A fitted model's guesses for known or invented materials (not first-principles results).

Calculations on YNbLa intermetallic (space group No. 59) with ML-r2SCAN yield a solar absorptance at zero transmittance of 37 %. With ML-r2SCAN, we obtain for Y4Zn3In intermetallic (space group No. 123) a solar absorptance at zero transmittance of 47 %.